Values estimated by a neural network for known or invented materials (not simulated directly).

According to ML-r²SCAN shifted to the HSE06 gap, Ac1 In1 O8 V2 (P-3m1, #164) has a birefringence (λ = 589 nm) of 0.06. According to ML-r²SCAN+rVV10 shifted to the HSE06 gap, Cs1 Na2 O4 Si1 Tl1 (Ima2, #46) has a birefringence (λ = 589 nm) of 0.04.